However they are worded, all statements below give machine-learned estimates of the named method's results, not calculations or measurements. Some random noise has been added.

The table lists the ML-estimated HSE06 defect binding energy (pair and separate parts all uncharged, positive means bound) for the first-neighbour pair formed by a single O vacancy and F on the O sublattice in Sc2O3 as -0.7 eV.
The ML-estimated HSE06 defect binding energy (pair and separate parts all uncharged, positive means bound) for a defect pair in ZrO2 with an interstitial Cr atom next to substitutional Te on the O site is about 0.2 eV.
Based on ML-estimated HSE06, the pair binding strength (energy by which the neutral pair lies below its separate neutral constituents) for a vacant B site immediately neighbouring substitutional P on the N site in BN (P63/mmc) is estimated at about 6.7 eV.
ML-estimated HSE06 | the C adatom paired with the B_Mo substitutional defect at nearest-neighbour distance in monolayer MoSe2 | binding energy (neutral pair relative to its separate neutral parts, positive if bound) | 3.3 eV
